Machine-learning estimates, not calculations

formula, space group, system, functional, result
SiC, P63mc, "Ta_Si–V_Si complex with charge 0, 4H", estimated r2SCAN, migration barrier 4.97 eV
ZrO2, -, "Ge interstitial with charge +4, tetragonal", ML-estimated r2SCAN, long-range migration barrier 2.46 eV